Estimates, from a fitted model

Columns: ML-estimated rigidity modulus [GPa]; ML-estimated Debye temperature [K]; ML-estimated formation enthalpy [eV/atom]; ML-estimated atomic volume Ω [Å^3]
GeMg4Si | 47.4 521 -0.30 21.5
B2Fe2Yb | 79 412 -0.38 11.76
HIn2LaO5 | 48.4 370 -2.3 12.59
Mg0.9Mn0.1H2O2 (P-3m1, No. 164) | 35.8 564 -1.8 8.18
CdNiTi4 | 53 361 -0.18 16.53
LiGe2 | 27.5 319 -0.19 18.57
Y2.6Ho0.4InC | 65 358 -0.67 23.1
As3BMg3 | 22.6 288 -0.42 21.8
Mg0.7Al0.15Li0.135Ni0.015B2 (P6/mmm, No. 191) | 114 986 -0.24 9.45
Ta0.8Nb0.2 (Im-3m, No. 229) | 64 253 -0.04 17.99
Cd2Sn | 16.3 176 -0.01 25.5
NiSbRh (Fm-3m) | 54 293 -0.40 14.93
Hf4InN3 | 109 373 -1.5 14.03
Al2As2CuH2O10 (P-1, No. 2) | 51 523 -1.9 10.27
BaH4SeO6 | 13.1 270 -1.5 12.16
Fe0.846Yb0.094O | 53 435 -1.7 10.76